Machine-learning estimates, not calculations

1. zinc-blende AlAs [F-43m], O on As's site next to W on Al's site: ML-predicted hybrid DFT (HSE06) (remark: shallow levels aren't counted) (0/-) level relative to the valence band maximum 1.79 eV